Estimates for ideal, clean interfaces

When P6/mmm NdGa2(0001) on Pm-3m MgAu(110) is calculated with ML-r2SCAN+rVV10, the work of separation is 2.01 J/m².
We ran ML-r2SCAN+rVV10 on orthorhombic PtSi(011) deposited on orthorhombic Ti9Se2(010) and found that its work of separation is 2.27 J/m².
When orthorhombic W2C(101) deposited on hexagonal Re(10-10) is calculated with ML-r2SCAN+rVV10, the work of separation is 5.08 J/m².
When orthorhombic Cu2SnTe3(010) deposited on cubic SrCl2(111) is calculated with ML-r2SCAN+rVV10 (remark: this method failed a lab check: work of separation), the work of separation is 0.22 J/m².
We ran ML-r2SCAN+rVV10 on L10 MnPt(110) deposited on cubic LaCd(111) and found that its work of separation is 2.72 J/m².
When bcc K(100) deposited on antiperovskite Ti3AlN(110) is calculated with ML-r2SCAN+rVV10, the work of separation is 0.75 J/m².
When FeB-type ZrGe(110) deposited on tetragonal InGaP2(112) [zincblende (110)] is calculated with ML-r2SCAN+rVV10 (remark: this method failed a lab check: work of separation), the work of separation is 1.69 J/m².
We ran ML-r2SCAN+rVV10 on Ti(0001) on top of V2C(111) (ζ-Fe2N structure) (remark: this method has passed no lab check, and failed one on pairs that react) and found that its work of separation is 4.57 J/m².
We ran ML-r2SCAN+rVV10 on Pm-3m TbZn(100) on Pm-3m ThRh3(111) and found that its work of separation is 3.6 J/m².
We ran ML-r2SCAN+rVV10 on cubic Nb3Al2C(100) deposited on C49 ZrSi2(010) and found that its work of separation is 3.76 J/m².
When Pnma TiSi(001) on Pmmn RuB2(100) is calculated with ML-r2SCAN+rVV10, the work of separation is 3.11 J/m².
When α-MoB(001) deposited on cubic FeNi3(100) is calculated with ML-r2SCAN+rVV10, the work of separation is 5.29 J/m².
When pyrochlore Lu2Sn2O7(110) deposited on cubic CuI(110) is calculated with ML-r2SCAN+rVV10, the work of separation is 0.43 J/m².
We ran ML-r2SCAN+rVV10 on orthorhombic PtGe2(101) deposited on stannite Cu2CdGeTe4(001) (remark: this method failed a lab check: work of separation) and found that its work of separation is 1.02 J/m².
We ran ML-r2SCAN+rVV10 on tetragonal LuPO4(100) deposited on tetragonal Bi2O2Se(101) and found that its work of separation is 0.37 J/m².
We ran ML-r2SCAN+rVV10 on I41md TaP(101) on P63/m Nb3S4(10-10) and found that its work of separation is 1.82 J/m².